Approximate values from a learned model for known or invented materials (not calculations).

With ML-DFT (r2SCAN), we obtain for amorphous SiO2/HfO2 with an oxide layer of 50% Mo and 50% Sc (remark: a learned potential made the glass; this method failed a lab check; the HfO2 is largely crystalline) a shift in threshold voltage of -0.162 V.